Properties predicted by machine learning for materials that may not exist (not calculations):

With ML-HSE, we obtain for antisite Li on the Au sublattice (LiAu) in ordered AuLiSe₀.₅S₁.₅ [C2, #5] (remark: further charges may be stable) a (+1/0) defect level above the top of the valence band of 0.45 eV.

With ML-HSE, we obtain for Si substituting for Ga (SiGa) in silver gallium selenide AgGaSe₂ [I4̄2d, #122] (remark: further charges may be stable) a (+1/0) defect level above the top of the valence band of 1.43 eV.

With ML-r2SCAN with HSE06 band edges, we obtain for Y on Ba's site in Ba2VN3 [Cmce] (remark: further charges may be stable) a (+1/0) defect level above the top of the valence band of 2.38 eV.

Calculations on Ir substituting for Ca (IrCa) in Ca₂YbCd₂As₂Se₂ [R3̄m, #166] with ML-HSE (remark: further charges may be stable) yield a (+1/0) defect level above the top of the valence band of 0.17 eV.

With ML-r2SCAN with HSE06 band edges, we obtain for Tb substituting for Ba (TbBa) in 1:2 ordered perovskite Ba₃MgNb₂O₉ (remark: further charges may be stable; 4f levels left out) a (+1/0) defect level above the top of the valence band of 3.96 eV.

Calculations on interstitial Te in AlTe [R-3m] with ML-r2SCAN+rVV10 with HSE06 band edges (remark: further charges may be stable) yield a (+1/0) defect level above the top of the valence band of 0.23 eV.

With ML-HSE, we obtain for the H interstitial (Hᵢ) in molybdenum nitride MoN₂ [Fd3̄m, #227] (remark: further charges may be stable) a (+1/0) defect level above the top of the valence band of 1.12 eV.

With ML-HSE, we obtain for Se on Ag's site in Ag14Mn2Se9 [P-3] (remark: further charges may be stable) a (+1/0) defect level above the top of the valence band of 0.45 eV.

With ML-HSE, we obtain for Al substituting for Mg (AlMg) in Mg₂PN₃ [Cmc2₁, #36] (remark: further charges may be stable) a (+1/0) defect level above the top of the valence band of 4.51 eV.

Calculations on antisite Nb on the Ga sublattice (NbGa) in strontium gallium niobium oxide Sr₂GaNbO₆ [I4/m, #87] with ML-DD-RSH-CAM (remark: further charges may be stable) yield a (+1/0) defect level above the top of the valence band of 4.72 eV.

Calculations on a Mg vacancy (Vac_Mg) in magnesium vanadium selenide MgVSe₂ [R3̄m, #166] with ML-r2SCAN with HSE06 band edges (remark: further charges may be stable) yield a (+1/0) defect level above the top of the valence band of 0.12 eV.

Calculations on F substituting for O (FO) in bismuth scandium oxide BiScO₄ [Cmmm, #65] with ML-HSE (remark: further charges may be stable) yield a (+1/0) defect level above the top of the valence band of 1.69 eV.